Surrogate-model predictions for possibly hypothetical materials:

- BaTeBi2 (Pmmn), (001) surface: ML-r²SCAN+rVV10 workfunction 3.8 eV
- Pt2PdAl (P4/nmm), (001) surface: ML-r2SCAN meta-GGA workfunction 5.0 eV
- RhSb (Pnma), (100) surface: ML-r2SCAN meta-GGA workfunction 4.8 eV
- Co2As2Nd (P-3m1), (101) surface: ML-r2SCAN meta-GGA workfunction 4.1 eV